Machine-learning estimates

[ML-r2SCAN with HSE06 band edges] GaCrS₃ [C2/c], Cr vacancy (remark: further charges may be stable): (0/1-) thermodynamic transition level above the valence band edge = 0.85 eV
[ML-HSE] Li₆PS₅At [Cc], Nb replacing At (remark: further charges may be stable): (1+/0) thermodynamic transition level above the valence band edge = 1.68 eV
[ML-r²SCAN] Zr₂CoRe₃(101̄2) surface [P6₃/mmc]: E_ads(F) from r2SCAN = -2.54 eV
[ML-HSE] Fr₃InCl₆(101̄1) surface [P3̄1c], from the bulk band edges: ionization potential = 7.15 eV